Estimated by a model fitted to DFT

When P63/mmc TiSe(10-10) on Fd-3m LaPt2(111) is calculated with surrogate r2SCAN+rVV10, the ideal work of separation is 1.78 J m⁻².

When R-3m UO2F2(0001) on Fm-3m Ar(111) is calculated with surrogate r2SCAN+rVV10, the ideal work of separation is 0.13 J m⁻².

We ran surrogate r2SCAN+rVV10 on BaAg₂(011) [Imma] with a TiB₂(10-11) [P6/mmm] overlayer and found that its ideal work of separation is 1.6 J m⁻².

We ran surrogate r2SCAN+rVV10 on TmTl(100) [Pm-3m] with a Nb₃Ge(111) [Pm-3n] overlayer and found that its ideal work of separation is 3.07 J m⁻².

We ran surrogate r2SCAN+rVV10 on VH₂(111) [Fm-3m] with a NbAs(101) [I4₁md] overlayer and found that its ideal work of separation is 2.12 J m⁻².

When Ni₃Sn₄(100) [C2/m] with a Mo₂GaC(0001) [P6₃/mmc] overlayer is calculated with surrogate r2SCAN+rVV10, the ideal work of separation is 3.82 J m⁻².

When NbN(10-12) [P-6m2] with a LaRh(111) [Cmcm] overlayer is calculated with surrogate r2SCAN+rVV10, the ideal work of separation is 3.44 J m⁻².

When Mo₃Te₄(10-11) [R-3] with a Ta₂N(10-10) [P-31m] overlayer is calculated with surrogate r2SCAN+rVV10, the ideal work of separation is 2.34 J m⁻².